Estimated by a model fitted to DFT

According to ML-r²SCAN+rVV10, niobium phosphide (101) (I41md) deposited on indium (101) (I4/mmm) has a work of separation of 1.95 J/m^2. At the ML-r²SCAN+rVV10 level, P63/mmc Be(0001) on Ibam Ba2ZnSb2(010) (remark: this method failed a lab check: work of separation) shows a work of separation of 0.95 J/m^2. At the ML-r²SCAN+rVV10 level, La10Si8O3 (10-10) (P6/mmm) deposited on SrGa4O7 (100) (C2/c) (remark: this method failed a lab check: work of separation) shows a work of separation of 2.3 J/m^2. According to ML-r²SCAN+rVV10, beryllium oxide (11-20) (P63mc) deposited on cadmium diphosphide (010) (Pna21) has a work of separation of 0.29 J/m^2. According to ML-r²SCAN+rVV10, R-3m KNdTe2(10-14) on Fm-3m SnTe(110) has a work of separation of 0.48 J/m^2. At the ML-r²SCAN+rVV10 level, silver (100) (Fm-3m) deposited on scandium trialuminide (111) (Pm-3m) shows a work of separation of 2.23 J/m^2. At the ML-r²SCAN+rVV10 level, TaNi2 (110) (I4/mmm) deposited on VRh3 (110) (Pm-3m) shows a work of separation of 5.1 J/m^2. At the ML-r²SCAN+rVV10 level, P21/m HfTe3(001) on Pnma Pt3Ge2(001) shows a work of separation of 0.73 J/m^2. At the ML-r²SCAN+rVV10 level, Fm-3m CaF2(111) on P-3m1 CaMg2As2(0001) shows a work of separation of 0.46 J/m^2. At the ML-r²SCAN+rVV10 level, sodium iodide (100) (Fm-3m) deposited on SiC2N4 (110) (Pn-3m) shows a work of separation of 0.18 J/m^2. At the ML-r²SCAN+rVV10 level, SrGa4 (103) (I4/mmm) deposited on Nb2AlC (0001) (P63/mmc) shows a work of separation of 3.28 J/m^2. At the ML-r²SCAN+rVV10 level, calcium sulfate (010) (Cmcm) deposited on zirconia (100) (Pca21) shows a work of separation of 0.76 J/m^2. According to ML-r²SCAN+rVV10, LaPt2 (100) (Fd-3m) deposited on gadolinium scandate (001) (Pnma) (remark: this method failed a lab check: work of separation) has a work of separation of 1.89 J/m^2. At the ML-r²SCAN+rVV10 level, Sr2SnS4 (100) (Ama2) deposited on CsAuCl3 (112) (I4/mmm) shows a work of separation of 0.48 J/m^2. According to ML-r²SCAN+rVV10, B-terminated hafnium diboride (0001) covered by rhodium (001) (remark: this method has passed no lab check, and failed one on pairs that react) has a work of separation of 5.66 J/m^2. According to ML-r²SCAN+rVV10, Rh(001) on LaAlO3(11−20) (rhombohedral perovskite structure) (remark: this method failed a lab check: a work of adhesion's change between two substrates) has a work of separation of 1.73 J/m^2.